Approximate values: calculated results with some random noise added.

The short answer is that the approximate hybrid DFT (HSE06) E(0/−1) - E_VBM for the Ge_Si–V_Si pair in 4H-SiC (remark: Ge_Si–v_Si(0) can rearrange into a lower defect; Ge_Si–v_Si can rearrange into a lower defect) is about 1.2 eV.
Within approximate hybrid DFT (HSE06), the E_seg (from bulk Ge) for interstitial sodium at the interface of germanium grown on (001)-oriented silicon (impurity sheet density 1.69×10¹⁴ cm⁻²) comes to -0.06 eV.
In the approximate hybrid DFT (HSE06) description of the Al_Zn–Al_Zn pair in zinc-blende ZnSe (#216), the pairing energy (neutral pair from neutral constituents, isolated defects minus complex) is -0.51 eV.
The predicted minimum energy found with respect to the nearest pair for charge +2 and defect–defect distance 3.23 Å for the F_N–In_Ga pair in wurtzite GaN, using approximate DFT (r2SCAN), is about -0.02 eV.
Our approximate DFT (r2SCAN) estimate of the migration barrier in the (0 0 1) plane for S diffusing interstitially in 4H-SiC (2+ charge state, unpaired electrons: 2) (remark: The search reached its limit of time before it had tried every likely hop, so a lower path is likelier than usual; In r2SCAN, with 0 unpaired electrons, a form that isn't compact lies up to 1.0 eV below the one that the barrier counts from; In r2SCAN, in the spin of this record, a form with the displaced host atom further from the guest, or the host further rearranged, lies up to 0.4 eV below the lowest compact form; If the spin changes on the way, to 0 unpaired electrons, the barrier in r2SCAN could be as low as 2.37 eV; If the spin changes on the way, to 0 unpaired electrons, the barrier in HSE06 could be as low as 2.30 eV) is 2.62 eV.
Note that the approximate hybrid DFT (HSE06) metastable E(+3/+2) - E_VBM for Si on C's site next to interstitial F in 4H-SiC (P63mc) is 1.0 eV.
The entry for the V_O–H_i pair in antiferrodistortive TiSrO3 (remark: sensitive to the host's soft mode; the perfect host can distort, which the reference lacks) records the approximate hybrid DFT (HSE06) pairing energy (Fermi level at the host's own trapped hole's level, isolated defects minus complex) as 0.0 eV.
For monoclinic As2Te3(001) covered by trigonal SrMg2Sb2(0001), approximate r2SCAN+rVV10 with HSE06 band edges gives the conduction band discontinuity ΔEc (positive if higher in SrMg2Sb2) as 1.1 eV.
Based on approximate r2SCAN+rVV10, the unrelaxed work of separation W_sep for monolayer h-BN on PtTe2 is estimated at 0.35 J m-2.
If you need the pairing energy (Si_Al[+1] + V_Al[0] → (Si_Al–V_Al)[+1], isolated defects minus complex) for the Si_Al–V_Al pair in alpha-Al2O3 (#167) (remark: Si_Al–v_Al can rearrange into a lower defect; v_Al can rearrange into a lower defect), approximate DFT (r2SCAN) gives about 0.93 eV.
Question: For orthorhombic Sr2Si(001) covered by trigonal La2O2S(01-11), what is the conduction band discontinuity ΔEc (positive if higher in La2O2S) in approximate r2SCAN+rVV10 with HSE06 band edges? Answer: about 0.8 eV.
The approximate hybrid DFT (HSE06) prediction for the highest saddle-point energy for solute jumps of Si migration by the vacancy mechanism in GaAs (F-43m, zinc-blende, on Ga's site, paired with a vacancy of Ga, charge -2) is about 1.95 eV.
The entry for Na as an interstitial at the interface of Si on Si0.75Ge0.25(001) (1.66×10¹⁴ per cm²) (remark: the alloy is an ordered stand-in) records the approximate hybrid DFT (HSE06) relative energy of the interface interstitial (main interface site as zero) as about 0.0 eV.
